Machine-learning estimates, not calculations

zirconia in P42/nmc, Au(i) migration, tetragonal, q=+3 | estimated r2SCAN | migration barrier 2.19 eV
beryllium oxide in P63mc, Ta(i) migration, wurtzite, q=+1 | ML-estimated HSE06 | migration barrier 1.72 eV